Crystal & Space group & System & Theory & Formation energy of a pair of neighbouring anti-site defects [eV] \\
\hline
Pr6WO12 & R-3, No. 148 & interchange of one Pr atom and one W atom, charge: 0 & ML-r2SCAN meta-GGA & 1.95 \\
Ca2GaSn2 & C2/m, No. 12 & interchange of one Ga atom and one Ca atom, charge: 0 & ML-r2SCAN meta-GGA & 1.78 \\
Ba11In6O3 & I4/mcm & Ba and In on each other's sites, charge: 0 & ML-r2SCAN meta-GGA & 1.50 \\
Sc4Ti2In2RuO15 & P21/c, No. 14 & interchange of one Sc atom and one Ti atom, charge: 0 & ML-r2SCAN+U & -0.05 \\
RhAsTe & P2 & Rh and As on each other's sites, charge: 0 & ML-r2SCAN meta-GGA & 3.57 \\
Ga3SnMo2 & C2/m & Ga and Mo on each other's sites, charge: 0 & ML-r2SCAN meta-GGA & 1.71 \\
Y2MnTe4 & R-3m, No. 166 & interchange of one Y atom and one Mn atom, charge: 0 & ML-r2SCAN+rVV10 & 0.34 \\
Sc5Co2Ag & I4/mcm, No. 140 & interchange of one Ag atom and one Sc atom, charge: 0 & ML-r2SCAN meta-GGA & 0.90 \\
CuPd2As3 & P-3m1, No. 164 & interchange of one Pd atom and one Cu atom, charge: 0 & ML-r2SCAN meta-GGA & 0.45 \\
Sr3GeO & Pnma, No. 62 & interchange of one Ge atom and one Sr atom, charge: 0 & ML-r2SCAN+rVV10 & 7.06 \\
MgAs2 & C2/c, No. 15 & interchange of one Mg atom and one As atom, charge: 0 & ML-r2SCAN meta-GGA & 2.50 \\
MnS2 & R3m, No. 160 & interchange of one S atom and one Mn atom, charge: 0 & ML-r2SCAN+rVV10 & 4.75 \\
La6RuIr & R-3, No. 148 & interchange of one Ir atom and one Ru atom, charge: 0 & ML-r2SCAN meta-GGA & -0.09 \\
Mg2V2O7 & P21/c, No. 14 & interchange of one Mg atom and one V atom, charge: 0 & ML-r2SCAN+U & 3.40 \\
Nd2ZnRhO6 & P21/c, No. 14 & interchange of one Rh atom and one Zn atom, charge: 0 & ML-r2SCAN meta-GGA & 0.60 \\
ordered ZnSe0.875S0.125 & P-1, No. 2 & interchange of one S atom and one Se atom, charge: 0 & ML-r2SCAN+rVV10 & -0.06 \\
Ta6Mn2Nb3NiO18 & R-3m, No. 166 & interchange of one Mn atom and one Ta atom, charge: 0 & ML-r2SCAN meta-GGA & 1.60 \\
Sc2SnO5 & C2/c, No. 15 & interchange of one Sn atom and one Sc atom, charge: 0 & ML-r2SCAN meta-GGA & 0.62 \\
TlGa3P4 & P-43m, No. 215 & interchange of one Ga atom and one Tl atom, charge: 0 & ML-r2SCAN meta-GGA & -0.19 \\
Mg3Sb & P42/n, No. 86 & interchange of one Sb atom and one Mg atom, charge: 0 & ML-r2SCAN meta-GGA & 2.03 \\
TiTa & Amm2, No. 38 & interchange of one Ti atom and one Ta atom, charge: 0 & ML-r2SCAN meta-GGA & -0.06 \\
MnFe5B3 & C2/m, No. 12 & interchange of one Fe atom and one Mn atom, charge: 0 & ML-r2SCAN meta-GGA & -0.06 \\
Pd2Ga3 & P-3m1, No. 164 & interchange of one Ga atom and one Pd atom, charge: 0 & ML-r2SCAN meta-GGA & 1.47 \\
VPdP & Pnma, No. 62 & interchange of one Pd atom and one V atom, charge: 0 & ML-r2SCAN meta-GGA & 1.49 \\
Cs2Au2Zn15 & R-3m & Au and Zn on each other's sites, charge: 0 & ML-r2SCAN meta-GGA & -0.26 \\
ZnZrF6 & R-3, No. 148 & interchange of one Zn atom and one Zr atom, charge: 0 & ML-r2SCAN meta-GGA & 1.50 \\
ZrSi & Pnma, No. 62 & interchange of one Si atom and one Zr atom, charge: 0 & ML-r2SCAN meta-GGA & 5.86 \\
La2(CN2)3 & C2/m, No. 12 & interchange of one C atom and one N atom, charge: 0 & ML-r2SCAN meta-GGA & 2.53 \\
ScOF & P4/nmm, No. 129 & interchange of one F atom and one O atom, charge: 0 & ML-r2SCAN meta-GGA & 0.19 \\
Y4IrIn & F-43m, No. 216 & interchange of one In atom and one Ir atom, charge: 0 & ML-r2SCAN meta-GGA & 1.55 \\
Co3Ga4 & I4/mmm & Ga and Co on each other's sites, charge: 0 & ML-r2SCAN meta-GGA & 1.54 \\
V4CoBi2 & I4/mcm, No. 140 & interchange of one Bi atom and one V atom, charge: 0 & ML-r2SCAN meta-GGA & 3.17 \\